crystal	symmetry	case	theory	remark	result
o-MAX AlMo₂ScC₂	-	(10-12) slab	ML-r2SCAN meta-GGA	-	surface energy σ 2.14 J/m^2
HfCu₃Te₄	P-43m	(100) slab	ML-r²SCAN+rVV10	-	surface energy σ 0.50 J/m^2
amorphous SiO₂/HfO₂ with a mixed-oxide dipole layer (50% La, 50% Sc)	-	-	ML-r2SCAN meta-GGA	a learned potential made the glass; this method failed a lab check; the HfO2 is largely crystalline	threshold voltage shift -0.418 V
amorphous Si96Ta4 oxide	-	-	ML-r2SCAN meta-GGA	a learned potential made the glass	predicted bandgap with tail states 4.99 eV
Ta₂Sr₂O₇	Cmcm	-	ML-HSE06 hybrid DFT	-	optical permittivity ε_opt 3.93
chalcopyrite GaAgTe₂	-	point defect F_Te, defect formation energy minimized over growth conditions	ML-r²SCAN+rVV10 with HSE06 band edges	further charges may be stable	E_form (EF at midgap) 1.89 eV
interface of K₀.₅Na₀.₅Ta₀.₇₅Nb₀.₂₅O₃ with lanthanum scandate (substrate: CaZrO₃(001))	-	-	an ML model of a dielectric-dependent hybrid + SOC	this method failed a lab check	conduction band step from K₀.₅Na₀.₅Ta₀.₇₅Nb₀.₂₅O₃ to LaScO₃ 2.71 eV
NaBiS2	C2/m	-	ML-r2SCAN meta-GGA	-	enthalpy of formation -0.85 eV atom⁻¹
RbSrGaP₂O₈	P-1	-	ML-HSE06 hybrid DFT	-	optical permittivity ε_opt 2.44
UK₂OSe₃	Immm	-	ML-r2SCAN meta-GGA	-	optical permittivity ε_opt 6.87
Li₃Se₄	C2/m	interstitial Se (Seᵢ) diffusion, path: the easiest	ML-HSE06 on a learned potential's paths	-	activation barrier for hopping 0.39 eV
KPt₃C₂S₂	R-3m	(0001) slab	ML-r2SCAN meta-GGA	-	E_vac − EF 2.51 eV
Pd₁₂CuZn₃Ca₁₆	Pmm2	-	ML-r2SCAN meta-GGA	-	shear modulus of elasticity 21.8 GPa
Ir₆Sn₃Co₂Sr₃	P4₂/mnm	-	ML-r2SCAN meta-GGA	-	electrical resistivity at 300 K 81 μΩ-cm
Al₄Au₂LaSi	P4/nmm	(001) slab	ML-r2SCAN meta-GGA	-	E_vac − EF 2.89 eV
amorphous Ge₂₆As₂₀Te₅₄ (at.%)	-	-	ML-r²SCAN+rVV10	a learned potential made the glass	ρ 5.28 g/cc
Zn₅Be₁₅Se₁₆S₄	I-4	-	ML-r²SCAN+rVV10	without LO-TO splitting	ω_max(Γ) 610 cm⁻¹
Pt₄Mo₃Mg₄La₂O₂₄	I4₁md	(107) slab	ML-r2SCAN meta-GGA	-	carbon adsorption energy calculated with the r²SCAN functional 2.66 eV
YInF6	Fm-3m	-	ML-HSE06 hybrid DFT	-	predicted band gap 8.28 eV
Fd-3m ZrW₂(100)/P4/nmm tungsten trioxide (001)	-	-	ML-r²SCAN+rVV10 with HSE06 band edges	this method failed a lab check	barrier height ΦBn -0.94 eV
interface of potassium metaantimonate with lead metagermanate (substrate: Ba₀.₅Pb₀.₅TiO₃(001))	-	-	an ML model of a dielectric-dependent hybrid + SOC	this method failed a lab check	conduction band step from KSbO₃ to PbGeO₃ 0.43 eV
Cs2RhAgH6	P-3m1	-	ML-HSE06 hybrid DFT	-	predicted band gap 3.61 eV
silver(111)/ζ-Fe2N-type divanadium carbide (111) interface	-	-	ML-r²SCAN+rVV10	this method failed a lab check	work of separation (WoS) 2.33 J/m^2
Ga₉Ni₄Ti₁₁	Cmmm	(010) slab	ML-r2SCAN meta-GGA	-	surface energy σ 1.84 J/m^2
amorphous Si₁₃Sb₅Te₈₂ (at.%)	-	-	an ML model of a learned potential	-	ρ 5.27 g/cc
SrScS2F	P2221	(011) surface, from the bulk band edges	ML-HSE06 hybrid DFT	-	ionization energy 6.04 eV
YNaSe₂	R-3m	temp. 300 K	ML-r²SCAN+rVV10	-	monoisotopic lattice thermal conductivity 4.4 W/(m·K)
V3Nb5O15	P4/mbm	V and Nb on each other's sites, charge: 0	ML-r2SCAN meta-GGA	-	formation energy of a close antisite pair 0.26 eV
amorphous (ZnO)₀.₈₅(WO₃)₀.₁₅	-	-	ML-r²SCAN+rVV10	a learned potential made the glass	ρ 6.01 g/cc
W₃SrNi₆Br₈	Pbam	(012) slab	ML-r²SCAN+rVV10	-	ionization energy 4.69 eV
PbAu3O6	C2/m	-	ML-r2SCAN meta-GGA	without LO-TO splitting	ω_max(Γ) 662 cm⁻¹
Cd(0001) on Li2SiO3(100) (lithium metasilicate structure)	-	-	ML-r²SCAN+rVV10	this method failed a lab check	work of separation (WoS) 0.37 J/m^2